Surrogate-model predictions

According to ML-estimated r²SCAN+rVV10, a bcc Na(110)/ε-ZnO₂H₂(001) junction (remark: this method failed a lab check: work of separation) has an interface separation energy of 0.9 J/m^2.
At the ML-estimated r²SCAN+rVV10 level, a cubic CoGa(111)/hexagonal Hf₂S(0001) junction shows an interface separation energy of 4.8 J/m^2.
At the ML-estimated r²SCAN+rVV10 level, a tetragonal Mo₅Si₃(110)/cubic Ca(110) junction shows an interface separation energy of 2.3 J/m^2.
According to ML-estimated r²SCAN+rVV10, R-3m Ba2NF(10-14) on P4/nmm BiOI(001) has an interface separation energy of 0.5 J/m^2.
According to ML-estimated r²SCAN+rVV10, a cubic Laves phase PrPt₂(110)/cubic YIr₂(110) junction has an interface separation energy of 4.5 J/m^2.
According to ML-estimated r²SCAN+rVV10, a tetragonal ZnSnAs₂(110)/orthorhombic Sb₂Se₃(100) junction has an interface separation energy of 0.4 J/m^2.
At the ML-estimated r²SCAN+rVV10 level, a fcc Ag(111)/cubic BaMoO₃(100) junction shows an interface separation energy of 1.3 J/m^2.
At the ML-estimated r²SCAN+rVV10 level, Pm-3n Nb3Ge(111) on P21/c Co2Al9(101) shows an interface separation energy of 3.9 J/m^2.
According to ML-estimated r²SCAN+rVV10, a cubic LaRu₂(100)/orthorhombic PdSe₂(001) junction (remark: this method failed a lab check: work of separation) has an interface separation energy of 2.8 J/m^2.
According to ML-estimated r²SCAN+rVV10, a cubic PtAl(111)/hexagonal InGaO₃(0001) junction (remark: this method failed a lab check: work of separation) has an interface separation energy of 2.5 J/m^2.
According to ML-estimated r²SCAN+rVV10, a tetragonal Ba₂CaWO₆(110)/cubic SnF₃(100) junction has an interface separation energy of 1.5 J/m^2.
At the ML-estimated r²SCAN+rVV10 level, a rutile IrO₂(101)/hexagonal Be(10-10) junction shows an interface separation energy of 4.2 J/m^2.
According to ML-estimated r²SCAN+rVV10, I41/amd Sn(101) on Fm-3m Co(111) has an interface separation energy of 2.8 J/m^2.
According to ML-estimated r²SCAN+rVV10, a monoclinic Co₂Al₉(101)/AlB2-type ThNi₂(0001) junction has an interface separation energy of 4.3 J/m^2.
According to ML-estimated r²SCAN+rVV10, a cubic K₂SiF₆(110)/orthorhombic CaTiO₃(001) junction has an interface separation energy of 0.5 J/m^2.
According to ML-estimated r²SCAN+rVV10, a cubic LaSn₃(100)/cubic MgPd(110) junction has an interface separation energy of 1.9 J/m^2.
At the ML-estimated r²SCAN+rVV10 level, a hexagonal Mg(10-10)/tetragonal HfH₂(101) junction shows an interface separation energy of 1.7 J/m^2.
According to ML-estimated r²SCAN+rVV10, a hexagonal Co(10-10)/PuBr3-type DyCl₃(010) junction (remark: this method failed a lab check: work of separation) has an interface separation energy of 0.7 J/m^2.
According to ML-estimated r²SCAN+rVV10, a hexagonal AgCoO₂(10-10)/cubic CoO(100) junction has an interface separation energy of 1.2 J/m^2.
At the ML-estimated r²SCAN+rVV10 level, an α-Pt₂Si(101)/orthorhombic NiSi(001) junction shows an interface separation energy of 2.7 J/m^2.
According to ML-estimated r²SCAN+rVV10, a body-centered tetragonal In(110)/monoclinic AlNbO₄(001) junction (remark: this method failed a lab check: work of separation) has an interface separation energy of 0.3 J/m^2.
At the ML-estimated r²SCAN+rVV10 level, Zn(0001) on Si-ended Mo5Si3(110) (W5Si3 structure) (remark: this method has passed no lab check, and failed one on pairs that react) shows a work of interfacial separation per unit area of 1.8 J/m^2.
At the ML-estimated r²SCAN+rVV10 level, a cubic V₃Sb(110)/rhombohedral AlF₃(01-12) junction (remark: this method failed a lab check: work of separation) shows an interface separation energy of 1 J/m^2.
According to ML-estimated r²SCAN+rVV10, I-42m Cu2ZnGeS4(110) on Fm-3m KBr(110) has an interface separation energy of 0.4 J/m^2.
According to ML-estimated r²SCAN+rVV10, a hexagonal Mo₂GaC(0001)/tetragonal Cu₂HgSiTe₄(103) junction (remark: this method failed a lab check: work of separation) has an interface separation energy of 2.9 J/m^2.
At the ML-estimated r²SCAN+rVV10 level, an orthorhombic ScSi(111)/M'-GdTaO₄(010) junction (remark: this method failed a lab check: work of separation) shows an interface separation energy of 1.1 J/m^2.
At the ML-estimated r²SCAN+rVV10 level, a tetragonal VNi₃(101)/hexagonal NbSi₂(10-10) junction shows an interface separation energy of 5 J/m^2.
At the ML-estimated r²SCAN+rVV10 level, Os(0001) on MoO2(−101) (tugarinovite structure) (remark: this method has passed no lab check, and failed one on pairs that react) shows a work of interfacial separation per unit area of 1.6 J/m^2.
According to ML-estimated r²SCAN+rVV10, a monoclinic Pt₃Si(11-1)/GaSe(0001) (P6₃/mmc) junction (remark: this method failed a lab check: work of separation) has an interface separation energy of 0.8 J/m^2.
According to ML-estimated r²SCAN+rVV10, P6/mmm TiB2(0001) on P63mc BeO(10-10) (remark: this method failed a lab check: work of separation) has an interface separation energy of 2 J/m^2.
According to ML-estimated r²SCAN+rVV10, Pm-3m NdB6(111) on R3m MoS2(0001) (remark: this method failed a lab check: work of separation) has an interface separation energy of 0.5 J/m^2.
According to ML-estimated r²SCAN+rVV10, a fcc Pb(100)/orthorhombic YAlO₃(100) junction (remark: this method failed a lab check: work of separation) has an interface separation energy of 0.6 J/m^2.